Surrogate-model predictions for real and hypothetical materials (not simulated directly):

monoclinic Ba2Pd2Ag3 intermetallic [C2/m] by ML-DFT-r2SCAN => wavelength of the reflectance dip 489 nm
tetragonal ScAsTe [P4/nmm] by ML-DFT-r2SCAN => wavelength of the reflectance dip 611 nm